Machine-learning estimates, not calculations

Compound  Symmetry  System  Theory  Remark  Result
4H-SiC  -  interstitial Li beside Cl on the C site  estimated HSE06  shallow levels aren't counted  ε(+2/+1) above the valence band maximum 2.3 eV
α-Al2O3  -  Fe_Al-Ti_Al complex  ML-predicted HSE06  shallow levels aren't counted  transition level above valence band (0/-1) 4.55 eV
monoclinic HfO2  P21/c  N_O-N_O pair  ML-estimated HSE06  shallow levels aren't counted  thermodynamic +6/+4 level above the valence band 0.49 eV
wurtzite GaN  -  nearest-neighbor pair of a Ga vacancy and Ba substituting for Ga  ML-estimated HSE06  -  charge-conserving binding energy for Ba_Ga(0) + v_Ga(0) → Ba_Ga–v_Ga(0) 2.88 eV